Crystal, Symmetry, System, Functional, Remark, Result
hexagonal YCuO2, "P6_3/mmc, No. 194", at 300 K, ML-r2SCAN, -, κL (isotopically pure) 22.7 W/m-K
CdSe, F-43m, "neutral Cd vacancy, Cd-rich", ML-r2SCAN+rVV10, -, formation energy 3.75 eV
NbCrN on 4H-SiC(0001), -, -, ML-r2SCAN with HSE06 band edges, this method failed a lab check, n-type Schottky barrier height 1.33 eV
monoclinic Sr6Sc2Al4O15, "C2, No. 5", (10-1) surface, ML-r2SCAN+rVV10, -, IP 5.04 eV
hexagonal hafnium dichloride, "P6_3/mmc, No. 194", -, ML-HSE06+D3, -, estimated E_gap 1.34 eV
monoclinic Sr2La2PdAu2, "C2/m, No. 12", -, ML-r2SCAN, -, ΔHf -0.68 eV atom⁻¹
"interface of CaSnO3 with PbHfO3, coherently strained to (001)-oriented LaScO3", -, -, an ML model of a dielectric-dependent hybrid with spin–orbit coupling, this method failed a lab check, conduction band offset (PbHfO3 relative to CaSnO3) 0.29 eV
stannite-type Cu2CdSnTe4, -, carriers: electrons, "ML-HSE06 with spin-orbit coupling where it matters, over all directions", -, conduction-band effective mass 0.151 m₀
orthorhombic LiCuAu2Ti2O6, "Cmcm, No. 63", -, ML-r2SCAN, -, r2SCAN high-frequency relative permittivity 8.6
"interface of Al0.25Ga0.75Sb with CdSe, coherently strained to (110)-oriented GaSb", -, -, ML-HSE06 with spin–orbit coupling, this method failed a lab check, conduction band offset (CdSe relative to Al0.25Ga0.75Sb) -0.92 eV
film of amorphous Ta0.8B0.2O2.3 on GaN, -, -, ML-r2SCAN with hybrid band edges, a learned potential made the glass; this method failed a lab check, "conduction band offset (CBO, Ta0.8B0.2O2.3 relative to GaN) 1.34 eV"
rhombohedral LaHf2Ni9, "R-3m, No. 166", -, ML-r2SCAN, -, K0 170 GPa